Mg(0001)/rutile-type GeO₂(100) by ML-r²SCAN+rVV10 (remark: this method failed a lab check) => interface separation energy 2.68 J/m^2
Fe(110) on TaC(110) (rock salt structure) by ML-r²SCAN+rVV10 (remark: this method failed a lab check) => interface separation energy 4.75 J/m^2
Ni(111)/TiB(101) by ML-r²SCAN+rVV10 (remark: this method failed a lab check) => interface separation energy 4.43 J/m^2
Ir(111)/LiF(001) by ML-r²SCAN+rVV10 (remark: this method failed a lab check) => interface separation energy 0.42 J/m^2